Machine-learning estimates, not calculations

According to ML-estimated hybrid DFT (HSE06), N on O's site next to N on O's site in HfO2 [Pca21] (remark: shallow levels aren't counted) has a (+3/+4) level relative to the valence band maximum of 1.53 eV.